Cu2Mo (space group P6/mmm) by ML-DFT (r2SCAN) -> Fermi-level density of states 0.442 per eV per atom